Machine-learning estimates, not calculations

At the ML-predicted HSE06 level, Fe on interstitial sites in the +1 charge state in HfO2 (Pca21) (polar orthorhombic) shows a migration barrier of 2.27 eV.